Estimates for ideal, clean interfaces

| compound | functional | remark | W_sep [J/m²] |
|---|---|---|---|
| Co2B(211)/FePd(101) interface | estimated r²SCAN+rVV10 | - | 3.73 |
| Fm-3m PbS(100) on P-42m AgIn5Se8(001) | estimated r²SCAN+rVV10 | - | 0.43 |
| LaB6(111)/Ti3Al(0001) interface | estimated r²SCAN+rVV10 | - | 3.98 |
| LaB6(111)/YB6(111) interface | estimated r²SCAN+rVV10 | - | 3.39 |
| HfB2(10-11)/TiSi2(021) [Cmcm] interface | estimated r²SCAN+rVV10 | - | 3.02 |
| Pnma Ni2Ge(101) on P-31m Ta2N(10-10) | estimated r²SCAN+rVV10 | - | 3.72 |
| BaMoO3(100)/SrZnO2(001) interface | estimated r²SCAN+rVV10 | this method failed a lab check: work of separation | 1.79 |
| CoB(001)/BaI2(100) interface | estimated r²SCAN+rVV10 | this method failed a lab check: work of separation | 0.93 |
| MgB2(10-10)/Mo(110) interface | estimated r²SCAN+rVV10 | - | 5.02 |
| GdNbO4(010)/AgCuS(001) interface | estimated r²SCAN+rVV10 | - | 0.59 |
| TiTc(111)/YCu5(0001) interface | estimated r²SCAN+rVV10 | - | 3.47 |
| Ti4O5(001)/Ta(100) interface | estimated r²SCAN+rVV10 | - | 3.02 |